Output of a DFT surrogate for possibly hypothetical materials (not first-principles results):

At the ML-r2SCAN+rVV10 level, amorphous Ge72Hf14Ti8Bi6 oxide (remark: a learned potential made the glass) shows a formation energy per atom (E_form) of -2.10 eV/atom.
According to ML-r2SCAN, Fe60Y29P11 glass (at.%) (remark: a learned potential made the glass) has a formation energy per atom (E_form) of -0.14 eV/atom.